| Crystal | Space group | Theory | Spin-splitting coefficient α_CB [eV Å] |
|---|---|---|---|
| triclinic C14H12F4 | P-1 | ML-r2SCAN+SOC | 0.0000 |
| triclinic RbTcO4 | P1 | ML-r2SCAN+SOC | 0.0598 |
| triclinic S10H12AgN7O3 | P-1 | ML-r2SCAN+SOC | 0.0000 |
| Ba3W2O9 | R-3c | ML-r2SCAN+SOC | 0.0000 |
| rhombohedral Ga6SeO12 | R-3 | ML-r2SCAN+SOC | 0.0000 |
| cubic Sr2InNbO6 | Fm-3m | ML-r2SCAN+SOC | 0.0000 |
| orthorhombic Cs2TiO(V2O7) | Pnma | ML-r2SCAN+SOC | 0.0000 |
| K2Ca2US6 | C2/m | ML-r2SCAN+SOC | 0.0000 |